1. trigonal aluminum orthophosphate (space group P3121), native O interstitial: ML-HSE06 (remark: further charges may be stable) transition level above valence band (0/-1) 4.0 eV
2. trigonal Ca4InS6H (space group P3m1), vacant H site: ML-HSE06 (remark: further charges may be stable) transition level above valence band (0/-1) 1.1 eV